Properties predicted by machine learning for known or invented materials (not first-principles results)

With ML-HSE06, we obtain for Na6ICl5 (C2/m) a predicted lowest direct bandgap including spin-orbit interaction of 5.36 eV. With ML-HSE06, we obtain for Ba2La2O5 (Pbam) a predicted lowest direct bandgap including spin-orbit interaction of 4.13 eV. With ML-r²SCAN+rVV10, we obtain for K4CuBrCl2 (I4/mmm) a predicted lowest direct bandgap including spin-orbit interaction of 2.37 eV. With ML-r²SCAN, we obtain for Sn4ScTa3O13 (R3m) a predicted lowest direct bandgap including spin-orbit interaction of 1.93 eV. With ML-r²SCAN, we obtain for ZrVO4F (C2/m) a predicted lowest direct bandgap including spin-orbit interaction of 3.26 eV. Calculations on Ca2GeAs2 (Cmc21) with ML-GW (G0W0@HSE06) yield a predicted lowest direct bandgap including spin-orbit interaction of 1.10 eV. Calculations on Na3AgZr2Se6 (C2/m) with ML-GW (G0W0@r²SCAN) yield a predicted lowest direct bandgap including spin-orbit interaction of 1.90 eV. With ML-HSE06, we obtain for SiSe (Cm) a predicted lowest direct bandgap including spin-orbit interaction of 1.12 eV.